1. ZnGeTeO6 (Pnnm): ML-G0W0 with spin-orbit coupling predicted electronic band gap 4.04 eV
2. PaSb2In (Fm-3m): ML-PBEsol electron-phonon resistivity at 300 K 42.0 μΩ-cm
3. Zn4PtNi3 (Pmmm): ML-r2SCAN plasma energy ħω_p 6.03 eV
4. Lu4Ge3 (I-43d), (310) surface, from the bulk band edges: ML-HSE06 ionisation energy 3.57 eV
5. InMg2LiS4 (I222): ML-r2SCAN enthalpy of formation -1.33 eV/atom
6. Ba2CaCrO6 (Fm-3m): ML-r2SCAN modulus of elasticity in shear 64 GPa
7. KHS3 (P21): ML-r2SCAN modulus of elasticity in shear 6.2 GPa
8. BaGe0.5Sn0.5O3/SrSnO3 interface grown on LSAT(001): an ML model of a dielectric-dependent hybrid+SOC (remark: this method failed a lab check) E_c(second layer) - E_c(first layer) 2.08 eV
9. Sb8Te2PS9(001) surface (P-1), from the bulk band edges: ML-HSE06 ionisation energy 5.26 eV
10. Bi4Te (Fdd2): ML-r2SCAN bulk elastic modulus 26.0 GPa
11. Hf3TiMo8 (Cm), (20-1) surface: ML-RPBE *OH adsorption energy ΔE from RPBE -1.88 eV
12. rhombohedral B6P(10-11)/cubic BAs(110) heterojunction: ML-r2SCAN+rVV10 with HSE06 band edges E_v(film) - E_v(substrate) -1.50 eV
13. amorphous As24Ga24S33Se19: ML-HSE06 (remark: a learned potential made the glass) predicted electronic gap not counting tail states 2.32 eV
14. a-ZrO2 with a Tl3Cu overlayer: ML-r2SCAN (remark: a learned potential made the glass) unrelaxed W_sep 0.28 J/m^2
15. amorphous SiO2/HfO2 with an oxide layer of 75% Mo and 25% Zr: ML-r2SCAN (remark: a learned potential made the glass; this method failed a lab check; the HfO2 is largely crystalline) ΔV_th -0.212 V
16. TiCaN2(10-11) surface (R-3m), from the bulk band edges: ML-r2SCAN ionisation energy 2.47 eV